ML-r2SCAN gives YGa5Ni3Ir3 (C2/m) a maximum spin moment within an atomic sphere of 0.41 Bohr magnetons. ML-r2SCAN predicts that Mg2FeSn6 (C2/m) has a maximum spin moment within an atomic sphere of 2.40 Bohr magnetons. ML-r2SCAN gives tetragonal VGa5Zn (P4/mmm, #123) a maximum spin moment within an atomic sphere of 1.74 Bohr magnetons. ML-r2SCAN+U predicts that triclinic NiPd3Sn2(NbO4)6 (P1, #1) has a maximum spin moment within an atomic sphere of 1.71 Bohr magnetons.